# Predictions of a model fitted to DFT

La24.9Al11.1Y4.9Hf3.6O29.4N26.1 glass
functional: ML-r2SCAN
remark: a learned potential made the glass
static dielectric constant: 24

monoclinic La18Li11Sn6 (P2_1/m)
functional: ML-r2SCAN+U
formation energy: -0.4 eV/atom

rhombohedral CsS2Y (R-3m), S vacancy
functional: ML-DD-RSH-CAM
remark: further charges may be stable
transition level above valence band (+1/0): 3.5 eV

monoclinic Ag3Au4Be3Cu5Te (Cm)
functional: ML-r2SCAN
bulk modulus: 120 GPa

Al29W7.7O56.3N7 glass
functional: ML-r2SCAN with HSE06's shift
remark: a learned potential made the glass; this method failed a lab check
predicted Tauc gap: 4.1 eV

monoclinic AsCrP (C2/m)
functional: ML-r2SCAN
predicted band gap: 0.0 eV

amorphous Fe52W29Ba19 oxide
functional: ML-r2SCAN
remark: a learned potential made the glass
static dielectric constant: 12

orthorhombic BaI2(100)/cubic GaAs(110) interface
functional: ML-r2SCAN+rVV10 with HSE06 band edges
valence offset (film less substrate): -1.9 eV

tetragonal Se2Si (I-42d), Si_Se–Se_Si double antisite, charge: 0
functional: ML-r2SCAN+rVV10
energy to exchange two nearby atoms: 4.6 eV

monoclinic P2Se3 (010) (P2_1/c)
functional: ML-r2SCAN+rVV10
ionization potential: 5.6 eV

NiAl(110)/YVO4(110)
functional: ML-r2SCAN+rVV10 with HSE06 band edges
electron barrier: 0.3 eV

wurtzite-stannite Cu2MgSiSe4(010)/fluorite CaF2(111) interface
functional: ML-r2SCAN+rVV10 with HSE06 band edges
valence offset (film less substrate): 4.7 eV

junction between In0.375Al0.1875Ga0.4375As and In0.125Ga0.875As0.3125Sb0.6875, coherently strained to (001)-oriented InP
functional: ML-HSE06+SOC
remark: this method failed a lab check
electron barrier from the first layer into the second: 0.3 eV

I4/m Ba2CaWO6(112) on P4/nmm NdOBr(001)
functional: ML-r2SCAN+rVV10 with HSE06 band edges
remark: 4f levels left out
valence offset (film less substrate): 0.0 eV

Li2BaFeV2O8 (P-1)
functional: ML-r2SCAN+U
electron effective mass: 6 m_e

monoclinic AgBiO5Se (C2/c), neutral O vacancy, O-rich
functional: ML-r2SCAN
formation energy: 0.9 eV

cubic AsCs2F6K (110) (Fm-3m), from the bulk band edges
functional: ML-HSE06
ionization potential: 6.5 eV

rhombohedral PdCoO2(01-12)/rhombohedral Sb2Te3(0001) Schottky contact
functional: ML-r2SCAN+rVV10 with HSE06 band edges
remark: this method failed a lab check
electron barrier: -0.1 eV

Os(0001)/LaGaO3(100)
functional: ML-r2SCAN+rVV10 with HSE06 band edges
electron barrier: 2.2 eV

WN deposited on Si(111)
functional: ML-r2SCAN
interface energy: -1.7 J/m²

Si23.9Sc7.7La3.5O64.8 glass
functional: an ML model of a learned potential
density: 2.9 g/cm³

Mg3MnS4 (P2/c), (100) surface
functional: ML-r2SCAN
ionization potential: 5.2 eV

largely disordered Sc3Os deposited on a-ZrO2
functional: ML-r2SCAN
remark: a learned potential made the glass; this method failed a lab check
effective work function: 3.5 eV

tetragonal PdPtZn2 (I4/mmm), Pd_Pt–Pt_Pd double antisite, charge: 0
functional: ML-r2SCAN
energy to exchange two nearby atoms: 0.3 eV